Estimates for ideal, clean interfaces

When AlInAs₂(100) [zincblende (110)] deposited on InAs(110) is calculated with surrogate r2SCAN+rVV10, the work of separation (WoS) is 1.6 J m-2. We ran surrogate r2SCAN+rVV10 on a Pd(001)/ZrO₂(100) (polar orthorhombic hafnia type) stack (remark: this method failed a lab check: a work of adhesion's change between two substrates) and found that its interfacial cleavage energy is 1.4 J m-2. When PtTe₂(0001) deposited on V₃Ge(100) is calculated with surrogate r2SCAN+rVV10, the work of separation (WoS) is 2.1 J m-2. We ran surrogate r2SCAN+rVV10 on Pt(100) deposited on Bi₂O₂Te(112) (remark: this method failed a lab check: work of separation) and found that its work of separation (WoS) is 2.2 J m-2.